Surrogate-model predictions

We ran ML-hybrid DFT (HSE06) on the complex formed by Ge substituting for Si and As substituting for O in hafnon (hafnium silicate) and found that its pair binding energy for As_O^{3+} + Ge_Si^{0} → (As_O-Ge_Si)^{3+} (energy cost of separating the pair) is 1.1 eV.